This document contains no calculations or measurements, only machine-learned estimates of what each named method would give. Some random noise has been added.

For the association energy (energy released on pairing, with all species neutral) for the first-neighbour pair formed by Br occupying one S site and one As atom in place of a host S atom in monolayer MoS2, the ML-estimated HSE06 value is about 2.0 eV.
Turning to the Co_i defect as a nearest neighbour of an interstitial Cu atom in bulk 2H-WS2, the ML-estimated HSE06 binding energy (cost of moving the two defects far apart, all species neutral) amounts to about 0.6 eV.
As for the 1NN complex of a single Ta atom replacing Ti with Si on the O sublattice in TiO2 (P42/mnm), the neutral-pair binding energy (positive when the pair is more stable than its separate neutral parts) with ML-estimated HSE06 comes out at 0.4 eV.
We consider SrTiO3 (I4/mcm) containing an extra Pd atom between lattice sites and Cd at a site normally held by Ti as nearest neighbours, for which the ML-estimated HSE06 defect binding energy (pair and separate parts all uncharged, positive means bound) is 3.53 eV.
The predicted neutral-pair binding energy (positive when the pair is more stable than its separate neutral parts) for a substitutional La atom next to one Ta atom in place of a host Si atom in silicon, using ML-estimated HSE06, is 3.7 eV.
Within ML-estimated HSE06, the defect-defect binding energy for the first-neighbour pair formed by a single Al interstitial and interstitial Sc in Si (remark: all defects neutral) comes to 1.1 eV.
